Estimated by a model fitted to DFT

At the ML-HSE06 level, the Be-on-Hf substitution immediately neighbouring interstitial Co in monoclinic HfO2 shows a binding energy (positive if they attract) (Be_Hf(-2) + Co_i(0) → Be_Hf–Co_i(-2)) of 1.2 eV.

At the ML-predicted HSE06 level, C replacing a Si atom paired with an extra, interstitial Fe atom in 4H-SiC shows a binding energy for C_Si(0) + Fe_i(+2) → C_Si–Fe_i(+2) of 1.75 eV.

According to ML-predicted HSE06, the nearest-neighbour configuration of W occupying one Ga site and an interstitial F atom in cubic GaAs (remark: shallow levels aren't counted) has a transition level above valence band (0/-1) of 1.28 eV.

At the ML-predicted HSE06 level, lithium in place of one aluminum atom paired with a H_i interstitial in sapphire (Al2O3) shows a charge-conserving binding energy for Li_Al(-2) + H_i(-1) → Li_Al–H_i(-3) of -0.65 eV.

According to estimated HSE06, an extra, interstitial Li atom beside W in place of one Zr atom in Hf0.5Zr0.5O2 in hafnia's polar orthorhombic form, with Hf and Zr in alternate (001) planes (remark: shallow levels aren't counted) has a thermodynamic -3/-5 level above the valence band of 5.38 eV.

According to ML-estimated HSE06, Hf occupying one Si site as a nearest neighbour of the Zn_Si substitutional defect in alpha-quartz SiO2 has an energy released by the reaction Hf_Si(0) + Zn_Si(-2) → Hf_Si–Zn_Si(-2) of 0.04 eV.

According to ML-r2SCAN, interstitial Bi atoms with charge +5 in β-Ga2O3 has a migration barrier of 1.94 eV.

According to ML-HSE06, a complex of a Cl_N substitution and Sr at an Al site in wurtzite AlN (remark: shallow levels aren't counted) has a position of the +1/0 level above the VBM of 5.21 eV.

At the ML-estimated HSE06 level, substitutional C on the N site as a nearest neighbour of interstitial Fe in hexagonal GaN shows a pair binding energy (C_N(0) + Fe_i(+2) → C_N–Fe_i(+2)) of 1.81 eV.

At the surrogate HSE06 level, the Zn_B-Cl_i complex in hexagonal BN (remark: shallow levels aren't counted) shows a location of ε(0/-2) above the valence band edge of 4.44 eV.

According to estimated HSE06, Ag substituting for Si directly beside one B atom in place of a host Si atom in silicon (remark: shallow levels aren't counted) has a depth of the 0/-1 level below the CBM of 0.6 eV.

At the estimated HSE06 level, a rhenium atom occupying a silicon site beside phosphorus substituting for silicon in beta-Si3N4 (remark: shallow levels aren't counted) shows a -2/-3 ionization level above the VBM of 5.24 eV.